Neural-network predictions for known or invented materials:

formula & theory & remark & electron barrier [eV] \\
\hline
silver on an α-Ga2O3 (11-20) substrate & ML-r2SCAN with HSE06 band edges & this method failed a lab check & 1.02 \\
ZrRu on AlGaN2(0001) & ML-r2SCAN with HSE06 band edges & this method failed a lab check & 1.23 \\